Values estimated by a neural network for real and hypothetical materials (not calculations)

TiRuRhSb (Pbam, No. 55) / ML-r²SCAN / K 209 GPa